Rough figures, taken from calculations and perturbed at random

| crystal | case | functional | remark | result |
|---|---|---|---|---|
| polar orthorhombic HfO2 | nearest-neighbor pair of F in place of one O atom and Al in place of one Hf atom | approximate HSE06 | - | binding energy, neutral complex from neutral partners 5.09 eV |
| wurtzite GaN | complex of calcium substituting for gallium and lithium at a gallium site | approximate HSE06 | the host may rearrange around Ca_Ga–Li_Ga(0) | binding energy for all-neutral constituents 1.47 eV |
| silicon | C_Si-Cl_i complex | approximate HSE06 | - | binding energy when E_F lies at mid-gap 0.51 eV |
| α-Al2O3 | nearest-neighbour configuration of a single Ca atom replacing Al and one Ti atom in place of a host Al atom | approximate HSE06 | - | binding energy with pair and constituents neutral 3.44 eV |